Estimated by a model fitted to DFT

Within estimated DFT-r2SCAN, Ta migration by the interstitial mechanism in SiC (space group P63mc) (4H, charge +4) is found to have a migration barrier of 2.11 eV.

Within surrogate DFT-HSE06, diffusion of interstitial Fe in ZrO₂ (space group #14) (monoclinic, q = +2) is found to have a migration barrier of 3.23 eV.